crystal, space group, case, theory, remark, result
ZnVP2O7, #14, -, ML-r2SCAN+U, -, modulus of elasticity in shear 58 GPa
Hf3BN5, #10, -, ML-DFT (r2SCAN), -, estimated energy band gap 1.0 eV
YSbS3, P21/m, -, ML-r2SCAN and r2SCAN+rVV10, -, total (electronic + ionic) dielectric constant 19
YAl3, Pmmn, (010) surface, ML-DFT (r2SCAN), -, WF 3.7 eV
Na4Y2Sc4Cu8S15, #2, "(010) face, from the bulk band edges", ML-DFT (r2SCAN), -, IP 4.5 eV
a-La0.8Zr0.2O1.16N0.29/GaN insulator-semiconductor interface, -, -, ML-r2SCAN with hybrid band edges, a learned potential made the glass; this method failed a lab check, ΔE_c (insulator minus the semiconductor) 1.1 eV
Ba3Al4O9, P-1, "Ta on Al's site, in the growth that favours it most", ML-r2SCAN with HSE06 band edges, further charges may be stable, defect formation enthalpy with the Fermi energy at midgap -0.4 eV
MgNiSn2O6, C2/c, -, "ML-r2SCAN+U, with HSE06's ε∞", -, total (electronic + ionic) dielectric constant 9
La3ThTi2V2O12, #1, -, ML-DFT (r2SCAN), -, total (electronic + ionic) dielectric constant 28
"GaP0.5625As0.4375/AlAs, strained to In0.75Al0.25As0.1875P0.8125 (001)", -, -, ML-HSE06 + spin-orbit coupling, this method failed a lab check, band offset CBM(second layer) − CBM(first layer) 0.1 eV
Mg3NiGa3, #12, -, ML-DFT (r2SCAN), -, estimated energy band gap 0.0 eV
Ru2VGe, P4/mmm, -, ML-r2SCAN+rVV10, -, enthalpy of formation -0.3 eV atom⁻¹
Mg3Rh2Au3, P-62m, -, ML-DFT (r2SCAN), -, bulk modulus B 120 GPa
RaCa3Ti4O12, #123, -, ML-r2SCANh, -, electronic part of the relative permittivity (ε_el) 5.3
MgTa2Co2, #127, "paired Ta-on-Co and Co-on-Ta antisites, charge: 0", ML-DFT (r2SCAN), -, antisite pair formation energy (nearby sites) 1.9 eV
a-(HfO2)0.741(Y2O3)0.176(SiO2)0.082, -, -, ML-r2SCAN with HSE06's shift, a learned potential made the glass; this method failed a lab check, estimated optical band gap E_g from the Tauc plot 5.6 eV